Estimated by a model fitted to DFT

Compound; Symmetry; Case; Theory; Remark; Result
wurtzite GaN; -; Be_i–Be_i complex; ML-estimated DFT-HSE06; shallow levels aren't counted; (+4/+2) thermodynamic transition level above the valence band edge 2.53 eV
HfO2; Pca21; Si on Hf's site next to W on Hf's site; surrogate DFT-HSE06; shallow levels aren't counted; (-2/-3) thermodynamic transition level above the valence band edge 5.19 eV